Estimates, from a fitted model

# ML-estimated volume per atom [Å³]
V2NiH12Ge4N8O8 (R-3, #148): 10.53
PrV4Mg3S12: 18.60
Na4Co2Tl2O5 (P42/mnm): 16.35
Na2Zn3H2Se3I4O12: 17.69
CuZnS2: 18.53
Sr2Mn3As1.92P0.08O2: 17.71
CeCdN2: 14.81
MnH4OSN: 11.09